We used a machine-learned model to estimate what the named method would give for every value below; these are not calculations or measurements. Some random noise has been added.

In the case of the vacancy-dopant cluster Be4V in diamond cubic silicon after capturing one Pd atom in an interstitial position, the incremental binding energy (separate cluster and interstitial minus the combined complex, all neutral) from estimated HSE06 is 2.7 eV.
With exchange and correlation described by estimated r2SCAN, the best-site segregation energy (interface minus semiconductor interior) for the C-on-Si substitution at the plane of contact between Pt$_{2}$Si (ThH2 type) and SiGe(100) (remark: an idealized interface) is 1.43 eV.
If estimated HSE06 is used for the ruthenium-platinum pair (Ru$_{Ge}$–Pt$_{i}$) in zincblende SiGe (ordered alloy phase), the resulting binding energy of the complex (neutral pair from neutral constituents, positive = bound) is 1.5 eV.
If estimated HSE06 is used for the B_i-Te_O complex in rutile tin(IV) oxide, the resulting binding energy (positive if they attract) (between neutral defects) is -0.4 eV.
As for a magnesium–selenium defect pair (Mg_Zr–Se_O) in monoclinic HZO (#7, an ordered alloy), the binding energy (neutral pair from neutral constituents, positive means attraction) with estimated HSE06 comes out at 1.9 eV.
With the estimated r2SCAN+rVV10 functional, the film-substrate work of separation (including relaxation, with the impurity remaining on the surface where it is more stable) for the interface between Cu(111) and rutile-structured RuO$_{2}$(100) containing 3.6 S atoms per square nanometre (remark: this method has passed no lab check, and failed one on pairs that react) works out to about 1.0 J/m2.
In the case of the PMg2V cluster in diamond cubic Si (Fd-3m) (remark: all defects neutral), the total cluster binding energy from estimated HSE06 is 6.04 eV.
System: the interface between Sn(100) and spinel-structured ZnAl$_{2}$O$_{4}$(001) containing 1.1e15 N atoms per square centimetre (remark: this method failed a lab check: a work of adhesion's change between two substrates); functional: estimated r2SCAN+rVV10; relaxed work of separation (impurity left on the energetically preferred surface): about 0.46 J/m2.
Estimated HSE06 | the Cl_i defect held at the vacancy-centred Zn3V cluster in Si (remark: all defects neutral) | binding energy of the added interstitial | 4.96 eV
